compound & space group & system & method & remark & result \\
\hline
Fr2Na4TlSb2S9 & Iba2 & F on S's site, in the growth that favours it most & ML-r²SCAN+rVV10 with HSE06 band edges & further charges may be stable & E$_f$(q = -1, E$_F$ = E$_{VBM}$) 2.30 eV \\
(IO$_2$)$_7$Ru(IO)(PF$_6$)$_8$ & Cm & - & ML-HSE06+D3 & - & theoretical density 3.62 g/cm³ \\